Values estimated by a neural network for known or invented materials

Q: What does ML-r2SCAN with HSE06 band edges give for nitrogen replacing phosphorus (N_P) in IrP2 (iridium diphosphide) (space group P21/c) (remark: further charges may be stable)?
A: The transition level above valence band (0/-1) is 1.09 eV.